Calculated results with some random noise added

Formula & Space group & Case & Functional & Remark & Migration barrier (in all three dimensions) [eV] \\
\hline
TiO2 & P42/mnm & Br_i in charge state -1, rutile & approximate r2SCAN & In r2SCAN another form that isn't compact lies up to 0.2 eV below the one that the barrier counts from; The lowest form's or the saddle's largest moves, in the smaller cell and then in HSE06, add up to over 0.8 Å, so HSE06's value is less sure & 1.04 \\